Hf2Zr6B5AsC4 (P63/mmc) | ML-DFT-r2SCAN | rigidity modulus 174 GPa